# Surrogate-model predictions for real and hypothetical materials

tetragonal Cu₂HgSiTe₄(001) covered by orthorhombic cobalt monoboride (001); ML-r²SCAN+rVV10 with HSE06 band edges (remark: this method failed a lab check); electron barrier 0.3 eV
rhombohedral RbLuO₂(0001) covered by tetragonal molybdenum disilicide (001); ML-r²SCAN+rVV10 with HSE06 band edges (remark: this method failed a lab check); electron barrier 4.4 eV
4H silicon carbide (0001)B covered by cubic LiZn(100), fit 4; ML-r²SCAN+rVV10 with HSE06 band edges (remark: this method failed a lab check); electron barrier 1.5 eV
trigonal germanium dioxide (101̄1) covered by orthorhombic zirconium digermanide (001); ML-r²SCAN+rVV10 with HSE06 band edges (remark: this method failed a lab check); electron barrier 0.9 eV
rhombohedral cadmium cyanamide (112̄0) covered by fcc copper(111); ML-r²SCAN+rVV10 with HSE06 band edges (remark: this method failed a lab check); electron barrier 2.0 eV
trigonal InSiTe₃(0001) covered by cubic vanadium dihydride (110); ML-r²SCAN+rVV10 with HSE06 band edges (remark: this method failed a lab check); electron barrier 0.1 eV
monoclinic calcium titanium silicate (100) covered by α-Al(111); ML-r²SCAN+rVV10 with HSE06 band edges (remark: this method failed a lab check); electron barrier 0.4 eV
hexagonal molybdenum diselenide (0001) covered by orthorhombic chrome carbide (001); ML-r²SCAN+rVV10 with HSE06 band edges (remark: this method failed a lab check); electron barrier 0.6 eV